Machine-learning estimates for possibly hypothetical materials (not first-principles results)

When amorphous tantalum magnesium lanthanum oxide (Mg/(Ta+Mg+La) = 0.39, La/(Ta+Mg+La) = 0.17) is calculated with ML-r2SCAN with HSE06's shift (remark: a learned potential made the glass; this method failed a lab check), the predicted band gap energy by the Tauc method is 5.1 eV.

We ran ML-r2SCAN with HSE06's shift on amorphous Al66Ta18Hf16 oxide (remark: a learned potential made the glass; this method failed a lab check) and found that its predicted band gap energy by the Tauc method is 5.1 eV.